crystal & space group & case & theory & result \\
\hline
Ti3Sn5Pb8O24 & Pm, no. 6 & - & ML-DFT-r2SCAN & clamped-ion permittivity ε∞ computed with the r2SCAN functional 5.65 \\
Y2NaOF5 & I-4m2, no. 119 & neutral vacancy on the yttrium sublattice, Y-rich & ML-DFT-r2SCAN & energy of formation 14.61 eV \\